Zr2O2SeS in P21 / ML-r2SCAN / estimated energy band gap: 2.39 eV
Ti3O in P6_222, hexagonal / ML-r²SCAN+rVV10 / estimated energy band gap: 0.00 eV
LiPr(SeO4)2 in P21/c / ML-r2SCAN (remark: 4f levels left out) / estimated energy band gap: 4.67 eV
B2NiNbO6 in Fm-3m, cubic / ML-r²SCAN+U / estimated energy band gap: 0.55 eV
Mn2Mo3Ni3 in Pmm2, orthorhombic / ML-r2SCAN / estimated energy band gap: 0.00 eV
NiRu3Rh in C2/c, monoclinic / ML-r2SCAN / estimated energy band gap: 0.00 eV
Y3Ga5ZrO14 in P321, trigonal / ML-TASK / estimated energy band gap: 5.64 eV
Li2Mn2Po3Se in P4/nmm / ML-r2SCAN / estimated energy band gap: 0.85 eV
CaLaYSiCON2 in P4/nmm / ML-r2SCAN / estimated energy band gap: 0.07 eV
Ga3Sn4SbO10 in P2_13, cubic / ML-r²SCAN+rVV10 / estimated energy band gap: 2.81 eV
BaCo2GaC in Cmcm, orthorhombic / ML-r2SCAN / estimated energy band gap: 0.00 eV
CaMnRuAs2 in I-4m2, tetragonal / ML-r2SCAN / estimated energy band gap: 0.00 eV
Co9In2Sb in I4mm, tetragonal / ML-r2SCAN / estimated energy band gap: 0.00 eV
Sr4Nd2Ti2CuO11 in Cccm, orthorhombic / ML-r²SCAN+U+rVV10 (remark: 4f levels left out) / estimated energy band gap: 0.35 eV
Li2AlMoO4 in R-3m, rhombohedral / ML-r²SCAN+U / estimated energy band gap: 3.62 eV
Mg3PtGa3Ge2 in P-62m, hexagonal / ML-r2SCAN / estimated energy band gap: 0.00 eV
Y3BiSb2 in P-3m1 / ML-r²SCAN+rVV10 / estimated energy band gap: 0.00 eV
Li8TeSe5SO5 in C2/c, monoclinic / ML-r²SCAN+rVV10 / estimated energy band gap: 1.43 eV
Ca3AgZn in P2_1/m, monoclinic / ML-r2SCAN / estimated energy band gap: 0.00 eV
NaAg5Mn7 in Imm2, orthorhombic / ML-r2SCAN / estimated energy band gap: 0.00 eV
In4IrO8 in I4/mmm, tetragonal / ML-r²SCAN+U / estimated energy band gap: 0.19 eV
MnTlIrPtF12 in R-3, rhombohedral / ML-r²SCAN+U / estimated energy band gap: 0.41 eV
Ca3ZnGaCoSb in Cmm2 / ML-r2SCAN / estimated energy band gap: 0.00 eV
Lu3Ga6Se3O17F5 in P1, triclinic / ML-vdW-DF3-opt2 / estimated energy band gap: 3.85 eV
Ba2Y3Ge4 in Pnma / ML-r2SCAN / estimated energy band gap: 0.00 eV
Tl2Pb2O3 in C2/c, monoclinic / ML-TASK / estimated energy band gap: 2.24 eV
MgZn10In in Pmmm / ML-r2SCAN / estimated energy band gap: 0.00 eV
Cd4AsTe5 in C2/m, monoclinic / ML-r2SCAN / estimated energy band gap: 0.00 eV
Ba2In4ZnGe3 in P-4m2, tetragonal / ML-r2SCAN / estimated energy band gap: 0.00 eV
Sr12Au5N2 in C2/m, monoclinic / ML-r2SCAN / estimated energy band gap: 0.00 eV
Th3TaMn3Si6C in P-3, trigonal / ML-r2SCAN / estimated energy band gap: 0.00 eV
Fe8Sb2O15 in R32, rhombohedral / ML-r²SCAN+U / estimated energy band gap: 2.23 eV